{"compound": "WHfGa2Sr4O12", "space_group": "P4/m, no. 83", "method": "ML-HSE06", "predicted Eg [eV]": 4.2}
{"compound": "indium antimonate", "space_group": "Pnc2, no. 30", "method": "ML-evGW0", "predicted Eg [eV]": 3.6}
{"compound": "Am2MnBaS5", "space_group": "I4/mcm, no. 140", "method": "ML-HSE06", "predicted Eg [eV]": 0.6}
{"compound": "C10H18GaN2O8", "space_group": "P1", "method": "ML-HSE06", "predicted Eg [eV]": 5.7}